Approximate values: calculated results with some random noise added.

Property: binding energy (positive if they attract) (C_Si(0) + Sb_Si(+1) → C_Si–Sb_Si(+1)); system: a nearest-neighbor C<sub>Si</sub>–Sb<sub>Si</sub> pair in zincblende Si<sub>0.5</sub>Ge<sub>0.5</sub> (F-43m, alloy in an ordered configuration) (remark: C_Si–Sb_Si(+1) can rearrange into a lower defect; C_Si(0) can rearrange into a lower defect); approximate HSE06 value: 0.29 eV.
Here the transition level above valence band (+1/0) for a nearest-neighbor B<sub>Si</sub>–V<sub>Si</sub> pair in 4H-silicon carbide (remark: B_Si–v_Si(+1) can rearrange into a lower defect; B_Si–v_Si(0) can rearrange into a lower defect; B_Si–v_Si can rearrange into a lower defect; at or just beyond a band edge in HSE06) is given by approximate r2SCAN as -0.2 eV.
The approximate r2SCAN value of the upper bound on the migration barrier (within the (1 0 0) plane) for Be interstitial migration in monoclinic zirconia (P2<sub>1</sub>/c, +2 charge state) is about 1.23 eV.
What does approximate r2SCAN give for the top of the highest hop in which the guest moves of vacancy-mediated Ge diffusion on the Al sublattice in zincblende aluminum arsenide (F-43m, -2 charge state)? 2.13 eV.
The predicted segregation energy (from the interior of Al0.5Ga0.5As) for Cu as an interstitial at the interface of Al0.5Ga0.5As on GaAs(001) (1.56×10¹⁴ per cm²), using approximate HSE06, is about -0.08 eV.
